Rough figures, taken from calculations and perturbed at random

crystal; space group; case; functional; remark; result
hexagonal GaN; -; one Be atom in place of a host Ga atom next to P occupying one N site; approximate HSE06; "Be_Ga–P_N(+5) can rearrange into a lower defect; Be_Ga–P_N(+5) has rearranged away from the named sites; Be_Ga–P_N(+5) may not be converged; Be_Ga–P_N can rearrange into a lower defect"; charge transition level (+5/+1) below the conduction band minimum 2.86 eV
polar orthorhombic HfO2; -; Sn interstitial in charge state +4; approximate r2SCAN; r2SCAN's barrier changed by +0.41 eV from the smaller supercell to the larger, so it may not be converged in the cell's size; migration energy (along [0 0 1]) 2.48 eV
α-quartz SiO2; -; O interstitial beside a S atom occupying an O site; approximate HSE06; -; 0/-2 thermodynamic level below the CBM 3.15 eV
monoclinic ZrO2; P21/c; complex of F in place of one O atom and a vacant Zr site; approximate HSE06; "the host may rearrange around F_O–v_Zr(+1); the host may rearrange around F_O–v_Zr(0); F_O–v_Zr can rearrange into a lower defect"; +1/0 thermodynamic level (from VBM) 1.39 eV
BN; F-43m; interstitial Cr atom, q = +2, zinc-blende, unpaired electrons: 2; approximate HSE06; -; migration barrier (in all three dimensions) 2.2 eV
silicon; -; V_Si-V_Si pair; approximate HSE06; the host may rearrange around v_Si(-2); binding energy at E_F = the conduction band's bottom 1.92 eV
beta-Ga2O3; -; substitutional C on the O site paired with substitutional Si on the Ga site at nearest-neighbour distance; approximate HSE06; C_O–Si_Ga(+5) may not be converged; position of the +5/+1 level above the VBM 2.49 eV
theta-Al2O3; C2/m; Hf substituting for Al paired with the Ga-on-Al substitution at nearest-neighbour distance; approximate HSE06; -; binding energy in the neutral charge state -0.03 eV